Estimates, from a fitted model

Columns: ML-estimated volume per atom [Å³]; ML-estimated Young's modulus [GPa]; ML-estimated bulk modulus [GPa]
GaFeSi5Cl3O5, 19.2 48.6 27.2
La0.3Pr0.7Ni, 22 43.7 57
Ba4CeMn3S12, 24 58 50
Pr9TmTl2Si8, 25 103 70
Fe7Eu7F34, 13.6 78 68
RbNd2CuSe4, 28 61 45.2
CuSi4S4, 21 67 44.9
KNd2InS4, 27 60 42.8
Na2.9K0.1YB2O6, 12.1 86 75
SrNbF7, 13.6 65 44.6
Lu0.55Gd0.45VO4, 13.3 133 133
MnAs2H6NO8 [P-1], 10.5 43.5 34.4
Na0.97K0.03InBiAs2HS9, 23 34.4 24.7
Pr2Al4NiGe2, 19.7 101 86
Rb2AlLaS4, 29 36.8 28.0
PrH7CS2NO8, 10.5 31.8 31.4
LiSbMo2O8, 13.0 65 54
TiClS, 21 51 25.3
Tb4InPt, 27 83 66
Sr5Pb3, 38 41.4 30.3
KCa2Co2N3 [C2/c], 17.0 88 66
Rb3ZnSnP3O11, 15.7 59 42.8
Ca2Co22O33, 9.0 248 227
Sr2CaCuO6, 13.2 119 106